Output of a DFT surrogate for materials that may not exist (not first-principles results):

| Crystal | Space group | System | Method | Formation energy of a close antisite pair [eV] |
|---|---|---|---|---|
| O5 Sc2 Si1 | C2/c | Si and Sc on each other's sites, charge: 0 | ML-r2SCAN | 3.13 |